Task: estimate the ML-r2SCAN result for Th$_2$HfMoSb$_2$ (space group Immm).
Answer: bulk modulus B 107 GPa

Q: What does ML-r2SCAN+rVV10 with HSE06 band edges give for R-3m NaTmS2(10-14) on Fm-3m BaS(100), fit 2 (remark: 4f levels left out)?
A: The VBO (film − the substrate) is 0.03 eV.